Calculated results with some random noise added

formula; system; theory; remark; result
zinc-blende ZnS; diffusion of interstitial Ga, +1 charge state; approximate r²SCAN; -; three-dimensional migration energy 0.5 eV
cuprite Cu2O; diffusion of interstitial Co, neutral, unpaired electrons: 3; approximate r²SCAN; "The search reached its limit of time before it had tried every likely hop, so a lower path is likelier than usual; Not every hop of the path was converged in the final supercell"; three-dimensional migration energy 0.77 eV
rhombohedral LaAlO3; diffusion of interstitial Mo, +2 charge state, unpaired electrons: 4; approximate HSE06; "If the spin changes on the way, to 2 unpaired electrons, the barrier in r2SCAN could be as low as 0.89 eV; If the spin changes on the way, to 2 unpaired electrons, the barrier in HSE06 could be as low as 0.89 eV; If the spin changes on the way, to 0 unpaired electrons, the barrier in r2SCAN in the smaller cell could be as low as 1.03 eV; In r2SCAN, in the smaller cell, this record's own spin lies at only 1.24 eV at the highest saddle of the path with 0 unpaired electrons"; three-dimensional migration energy 2.06 eV
WC-type TaN; vacancy-assisted diffusion of substitutional F on N sites; approximate r²SCAN; -; migration barrier in the (0 0 1) plane 3.48 eV
rhombohedral LiTaO3; diffusion of interstitial Ca, +2 charge state; approximate r²SCAN; In r2SCAN the search met a form with two or more host atoms on other elements' sites, 3.2 eV under the path's top; three-dimensional migration energy 4.36 eV
ordered zinc-blende Si0.5Ge0.5; diffusion of interstitial Br, +1 charge state; approximate HSE06; At the highest saddle the closed shell isn't the lowest electronic state; three-dimensional migration energy 2.03 eV